Output of a DFT surrogate for possibly hypothetical materials (not simulated directly).

When Li4Ta2Sn3S12 (I-43m) is calculated with ML-r²SCAN, the G is 13.3 GPa.